Formula, Symmetry, Method, Maximum k_t² [%]
NaBaSb, P-62m, ML-r2SCAN+rVV10 and r2SCAN, 0.14
ZnMnTe2, P-4m2, ML-r2SCAN+rVV10 and PBEsol+U, 0.01
Li7Ni5O12, C2, ML-r2SCAN+U and HSE06, 0.11
TiCo2SbO7, P42nm, ML-r2SCAN+U and HSE06, 0.31
Ra4Ga4SnSe12, I-4, ML-r2SCAN+rVV10 and r2SCAN, 0.74
Ni2VO3(AsO4), Cm, ML-r2SCAN+U and HSE06, 5.26
LaSm2In5O12, P21, ML-r²SCAN, 0.17
ordered Na0.5Li0.5FeO2, Cmc21, ML-r2SCAN+U and HSE06, 6.04
BaTeS3, I-42m, ML-r2SCAN+rVV10 and r2SCAN, 4.15
Ag2BeSiSeS3, Cm, ML-r²SCAN, 0.75
Sr2(SO3)(SO4), Cm, ML-r²SCAN, 1.71
Ag4TiTe4, I-42m, ML-r2SCAN+rVV10 and r2SCAN, 0.86